Estimated by a model fitted to DFT

| crystal | method | interfacial work of separation [J m-2] |
|---|---|---|
| Pm-3m SmRh(110) on Cmcm VB(010) | ML-r2SCAN+rVV10 | 4 |
| hexagonal Ta2AlC(0001)/cubic TiC(100) interface | ML-r2SCAN+rVV10 | 4.4 |